Machine-learning estimates, not calculations

| compound | functional | remark | interfacial work of separation [J/m2] |
|---|---|---|---|
| Pbcn FeAl3Si2(001) on Pm-3m TiRu(110) | surrogate r2SCAN+rVV10 | - | 3.9 |
| PtSn (101̄0) (P6₃/mmc) on top of iridium (100) (Fm3̄m) | surrogate r2SCAN+rVV10 | - | 3.3 |
| cobalt aluminide (110) on a lanthanum oxychloride (001) substrate | surrogate r2SCAN+rVV10 | this method failed a lab check: a work of adhesion's change between two substrates | 0.4 |
| ScAl₃C₃ (0001) (P6₃/mmc) on top of zinc selenide (100) (F4̄3m) | surrogate r2SCAN+rVV10 | - | 2.4 |
| copper dialuminide (110) (I4/mcm) on top of YPt₃ (111) (Pm3̄m) | surrogate r2SCAN+rVV10 | - | 3.5 |
| SrTl (110) (Pm3̄m) on top of copper tantalum sulfide (110) (P4̄3m) | surrogate r2SCAN+rVV10 | this method failed a lab check: work of separation | 1.5 |
| platinum (111) on an YLF (101) substrate | surrogate r2SCAN+rVV10 | this method failed a lab check: a work of adhesion's change between two substrates | 0.5 |
| ZrNi₃ (0001) (P6₃/mmc) on top of SrPd₅ (0001) (P6/mmm) | surrogate r2SCAN+rVV10 | - | 4.2 |
| Im-3m Li(110) on P42/n Nb3Si(110) | surrogate r2SCAN+rVV10 | - | 1.9 |
| zirconium (0001) on a Ca-terminated calcium stannate (010) substrate | surrogate r2SCAN+rVV10 | this method failed a lab check: a work of adhesion's change between two substrates | 2 |
| disilicon dinitride oxide (100) (Cmc2₁) on top of potassium selenide (111) (Fm3̄m) | surrogate r2SCAN+rVV10 | - | 0.9 |
| Ba₃SnO (110) (Pm3̄m) on top of Pd₁₆S₇ (110) (I4̄3m) | surrogate r2SCAN+rVV10 | - | 1.8 |
| gold (100) (Fm3̄m) on top of potassium phosphide (0001) (P6₃/mmc) | surrogate r2SCAN+rVV10 | this method failed a lab check: work of separation | 0.9 |
| Fm-3m Pb(100) on P63/mmc Ti2GaC(0001) | surrogate r2SCAN+rVV10 | - | 2.6 |
| titanium nitride (001) on a titanium carbide (001) substrate | surrogate r2SCAN+rVV10 | this method has passed no lab check, and failed one on pairs that react | 1.4 |
| Pm-3m AuZn(110) on I4/mmm Gd2BiO2(103) | surrogate r2SCAN+rVV10 | - | 1.2 |